Machine-learning estimates (not simulated directly):

Q: What does ML-r2SCAN give for tetragonal UPdAs2 [P4/nmm, tetragonal]?
A: The imaginary dielectric function ε_2 (interband only) at 1 eV is 37.3.

Task: estimate the ML-r2SCAN result for monoclinic Sr8FeAg2 [C2/m, monoclinic].
Answer: average sound speed v_avg 1.65 km s⁻¹

Task: estimate the ML-r2SCAN result for orthorhombic Sc5ZnGa6 [Immm, orthorhombic].
Answer: v_l 5.06 km s⁻¹

Task: estimate the ML-HSE06 result for orthorhombic Ga2SeO6 [Pnnm, orthorhombic].
Answer: electronic polarizability α_e 10.5 Å³ per formula unit